Machine-learning estimates, not calculations

* zinc-blende GaAs, complex of a Ta_Ga substitution and titanium replacing a gallium atom: estimated HSE06 charge-neutral pair binding energy 0.2 eV
* ZB InP, Cu atom at an interstitial site beside an Y atom occupying an In site: surrogate HSE06 binding energy (positive if they attract) (Fermi level at the valence band's top) 0.11 eV
* cubic In2O3, complex of vanadium at an interstitial site and a vacancy on the In sublattice: ML-HSE06 E_bind (isolated defects minus complex) for neutral defects 5.83 eV
* anatase TiO2, Be_Ti substitution paired with a Li_Ti substitution: estimated HSE06 binding energy (positive if they attract) (Fermi level at mid-gap) -0.25 eV
* crystalline InGaZnO4, with Ga and Zn ordered in rows, first-neighbour pair formed by Br substituting for O and Al on the Zn sublattice: estimated HSE06 complex binding energy with E_F at the valence band's top -0.8 eV
* zinc-blende GaP, H_i interstitial beside interstitial Cu: estimated HSE06 charge-conserving binding energy for Cu_i(+1) + H_i(-1) → Cu_i–H_i(0) 1.16 eV
* β-Ga2O3, Sr substituting for Ga with C on the O sublattice as its nearest neighbour: estimated HSE06 charge-conserving binding energy for C_O(+4) + Sr_Ga(-1) → C_O–Sr_Ga(+3) 1.72 eV
* rhombohedral LaAlO3 [R-3c], As on O's site next to Hf on La's site: estimated HSE06 binding energy (positive if they attract) (Fermi level at mid-gap) 0.81 eV
* 4H-SiC [P63mc], Cl on Si's site next to interstitial N: surrogate HSE06 (remark: shallow levels aren't counted) -1/-2 thermodynamic level (from VBM) 3.04 eV
* hafnon, HfSiO4, substitutional strontium on the hafnium sublattice beside substitutional molybdenum on the silicon sublattice: ML-HSE06 (remark: shallow levels aren't counted) transition level above valence band (+2/0) 0.44 eV
* HfZrO4 [Pc], Si on the Zr site beside a Mn atom occupying a Zr site, an ordered alloy: ML-predicted HSE06 energy lowering upon pairing, Mn_Zr(-3) + Si_Zr(0) → Mn_Zr–Si_Zr(-3) 0.53 eV
* Y3Al5O12 [Ia-3d], Mo migration by the interstitial mechanism, garnet, charge +1: ML-r2SCAN diffusion barrier 1.04 eV
* c-Si, complex of palladium at a silicon site and interstitial lithium: surrogate HSE06 pair binding energy for a Fermi level at the conduction band's bottom 0.9 eV
* wurtzite GaN [P63mc], substitutional I on the N sublattice paired with an extra, interstitial F atom: ML-estimated HSE06 charge-neutral pair binding energy 3.4 eV
* zinc-blende CdTe [F-43m], H interstitial beside substitutional N on the Te sublattice: ML-estimated HSE06 binding energy evaluated at the valence band's top 1.75 eV
* bulk 2H-MoS2, C_S-Cu_Mo pair: ML-estimated HSE06 pair binding energy for a Fermi level at mid-gap 0.87 eV